Estimates, from a fitted model

Columns: ML-estimated Debye temperature [kelvins]; ML-estimated bulk modulus B [gigapascals]; ML-estimated highest zone-center phonon frequency [cm-1]
Co<sub>15</sub>Ir<sub>2</sub>O<sub>15</sub>: 426 185 550
Cs<sub>2</sub>Li: 59.6 2.83 220
Ag<sub>8</sub>SiO<sub>6</sub>: 194 84 800
Cr<sub>1.92</sub>Fe<sub>0.08</sub>GeC: 487 177 620
NiPtIn<sub>3</sub>: 253 113 200
Fe<sub>0.88</sub>Ga<sub>0.12</sub>: 400 141 310
Mo<sub>3</sub>Te<sub>4</sub>Zn: 201 44.2 260